Source of all values: a machine-learned model estimating the named method's output, not calculations or measurements. Some random noise has been added.

For the work of separation of the Ru(0001)/In2O3(0001) (corundum structure) boundary decorated with 11.5 atoms/nm² of F (remark: not checked against measurements), ML-predicted r2SCAN yields 0.46 J/m2.
With the ML-predicted r2SCAN functional, the dopant segregation energy (positive if the dopant prefers the semiconductor interior to every interface site) for the Zr_i defect in the interfacial region of Er (hcp)/Si(111) (remark: an idealized interface) works out to -0.7 eV.
Density functional theory with ML-predicted r2SCAN puts the relaxed work of separation for a layer of Ta(110) on a substrate of Co2Si-type Ni2Si(100) with B at 1.00 monolayer coverage sandwiched between them (remark: not checked against measurements) at about 3.7 J/m².
For reference, the ML-predicted HSE06 binding energy for Pt at an interstitial site as a nearest neighbour of one As atom in place of a host O atom in quartz-type GeO2 (remark: all defects neutral) is about 4.03 eV.
Checked the ML-predicted r2SCAN segregation energy (negative when the best interface site is more stable than a site inside the semiconductor) for substitutional Sb at the boundary between Ge(111) and a film of Ta (bcc) (remark: an idealized interface) and got about -1.0 eV.
For interstitial Pt placed at the Pd-on-Si(110) interface (remark: an idealized interface), the ML-predicted r2SCAN interface segregation energy (referenced to the dopant inside the semiconductor, negative if the best interface site attracts it) is -2.7 eV.
Evaluating the relaxed work of adhesion for the NiAl(110)/α-MoB-type MoB(110) stack with P at 0.39 monolayer coverage between the layers (remark: this method has passed no lab check, and failed one on pairs that react) with ML-predicted r2SCAN+rVV10 gives about 2.2 J/m2.
